Estimated by a model fitted to DFT

{"compound": "Pnma PbBr2(001) on P4/mmm K2PdCl4(100)", "method": "ML-estimated r2SCAN+rVV10", "interfacial work of separation [J/m2]": 0.22}
{"compound": "Pm-3m TmIn3(100) on P63/mmc MoS2(0001)", "method": "ML-estimated r2SCAN+rVV10", "remark": "this method failed a lab check: work of separation", "interfacial work of separation [J/m2]": 0.98}
{"compound": "Ca (001)–BaSO₄ (100) interface", "method": "ML-estimated r2SCAN+rVV10", "remark": "this method failed a lab check: a work of adhesion's change between two substrates", "interfacial work of separation [J/m2]": 0.97}
{"compound": "CsCl-type VTc (110) deposited on columbite-type MgNb₂O₆ (010)", "method": "ML-estimated r2SCAN+rVV10", "remark": "this method failed a lab check: work of separation", "interfacial work of separation [J/m2]": 2.03}
{"compound": "γ-Ni (110) deposited on hexagonal SrAg₅ (112̄1)", "method": "ML-estimated r2SCAN+rVV10", "interfacial work of separation [J/m2]": 2.53}
{"compound": "face-centered cubic Rh (111) deposited on fluorite-type PtIn₂ (111)", "method": "ML-estimated r2SCAN+rVV10", "interfacial work of separation [J/m2]": 2.74}
{"compound": "orthorhombic Ti₆Ge₅ (110) deposited on orthorhombic CuSe₂ (001)", "method": "ML-estimated r2SCAN+rVV10", "interfacial work of separation [J/m2]": 2.68}
{"compound": "cubic Ar (100) deposited on cubic FeS₂ (100)", "method": "ML-estimated r2SCAN+rVV10", "interfacial work of separation [J/m2]": 0.19}
{"compound": "orthorhombic SrSn (111) deposited on hexagonal MoP (101̄1)", "method": "ML-estimated r2SCAN+rVV10", "interfacial work of separation [J/m2]": 1.92}
{"compound": "tetragonal ZrSiSe (001) deposited on cubic PbTe (100)", "method": "ML-estimated r2SCAN+rVV10", "remark": "this method failed a lab check: work of separation", "interfacial work of separation [J/m2]": 0.33}
{"compound": "I4/mmm In(001) on Pm-3m BaNbO3(100)", "method": "ML-estimated r2SCAN+rVV10", "interfacial work of separation [J/m2]": 1}
{"compound": "P42/mnm CoGa3(001) on P63/mmc Hf(10-11)", "method": "ML-estimated r2SCAN+rVV10", "interfacial work of separation [J/m2]": 3.78}
{"compound": "cubic Mo₃Ge (100) deposited on face-centered cubic Pd (111)", "method": "ML-estimated r2SCAN+rVV10", "interfacial work of separation [J/m2]": 4.27}
{"compound": "P21/m TiS3(001) on P4/nmm LiOH(001)", "method": "ML-estimated r2SCAN+rVV10", "interfacial work of separation [J/m2]": 0.2}
{"compound": "cubic ScPt (110) deposited on hexagonal NbSi₂ (101̄0)", "method": "ML-estimated r2SCAN+rVV10", "interfacial work of separation [J/m2]": 3.16}
{"compound": "hexagonal Ti (0001) deposited on tetragonal Cu₂HgSiTe₄ (110)", "method": "ML-estimated r2SCAN+rVV10", "remark": "this method failed a lab check: work of separation", "interfacial work of separation [J/m2]": 2.73}